Calculated results with some random noise added

monoclinic HfO2, In on Hf's site next to Sr on Hf's site / approximate HSE06 (remark: the host may rearrange around In_Hf–Sr_Hf(0); the host may rearrange around Sr_Hf(0)) / binding energy with pair and constituents neutral 0.84 eV